Ti5NiSb3O2 (I4/mmm, no. 139) was studied in ML-DFT-r2SCAN, where its predicted bandgap equals 0.0 eV. K2SnBi (C222) was studied in ML-DFT-r2SCAN, where its predicted bandgap equals 0.1 eV. Be3As2 (I-42d, no. 122) was studied in ML-r²SCAN+rVV10, where its predicted bandgap equals 0.9 eV. Within ML-DFT-r2SCAN, ErV2Sn (P3121, no. 152) (remark: 4f levels left out) is found to have a predicted bandgap of 0.0 eV.